Task: estimate the ML-r2SCAN+rVV10 result for amorphous As23W77 (remark: a learned potential made the glass).
Answer: tensile modulus 173 GPa

Q: What does ML-r2SCAN+rVV10 give for amorphous P$_{0.63}$Zn$_{0.37}$O$_{1.945}$ (remark: a learned potential made the glass)?
A: The tensile modulus is 54 GPa.

Q: What does ML-r2SCAN+rVV10 give for amorphous Ge$_{12}$Sb$_{20}$Se$_{68}$ (remark: a learned potential made the glass)?
A: The tensile modulus is 16.7 GPa.

Q: What does ML-r2SCAN+rVV10 give for amorphous Sn$_{0.62}$Si$_{0.24}$Ga$_{0.14}$O$_{1.93}$ (remark: a learned potential made the glass)?
A: The tensile modulus is 104 GPa.

Task: estimate the ML-r2SCAN+rVV10 result for amorphous C–H (83 at.% C and 17 at.% H, density 2.292 g/cm³) (remark: a learned potential made the glass).
Answer: tensile modulus 286 GPa

Q: What does ML-r2SCAN+rVV10 give for amorphous Ti46Zr36Ta18 oxide (remark: a learned potential made the glass)?
A: The tensile modulus is 122 GPa.

Task: estimate the ML-r2SCAN+rVV10 result for amorphous Ti$_{0.41}$Si$_{0.24}$Zr$_{0.22}$Nb$_{0.13}$O$_{2.065}$ (remark: a learned potential made the glass).
Answer: tensile modulus 99 GPa

Task: estimate the ML-r2SCAN+rVV10 result for amorphous Si–N–H (53 at.% Si, 4 at.% N and 43 at.% H, density 1.890 g/cm³) (remark: a learned potential made the glass).
Answer: tensile modulus 56 GPa

Q: What does ML-r2SCAN+rVV10 give for amorphous Si–N–H (64 at.% Si, 19 at.% N and 17 at.% H, density 2.405 g/cm³) (remark: a learned potential made the glass)?
A: The tensile modulus is 121 GPa.

Task: estimate the ML-DFT-r2SCAN result for amorphous Co$_{67}$Hf$_{25}$Ni$_8$ (remark: a learned potential made the glass; the modulus is about 15% above a fully relaxed glass's).
Answer: tensile modulus 139 GPa

Q: What does ML-r2SCAN+rVV10 give for amorphous B$_{78}$N$_{22}$ (density 2.943 g/cm³) (remark: a learned potential made the glass)?
A: The tensile modulus is 544 GPa.

Q: What does ML-r2SCAN+rVV10 give for amorphous Al$_{0.73}$Si$_{0.18}$Zr$_{0.09}$O$_{1.635}$ (remark: a learned potential made the glass)?
A: The tensile modulus is 136 GPa.